Within ML-HSE06 + SOC, In0.1875Al0.6875Ga0.125P/InxGa1−xP (x = 0.25) on AlAs(110) (remark: this method failed a lab check) is found to have an Ec(In0.25Ga0.75P) - Ec(In0.1875Al0.6875Ga0.125P) of 0.14 eV. Within ML-r2SCAN, In2SiO5 [Pnnm] (temperature: 300) is found to have a r2SCAN-BTE orientationally averaged lattice thermal conductivity at room temperature in the isotopically pure limit of 6.3 W/(m K).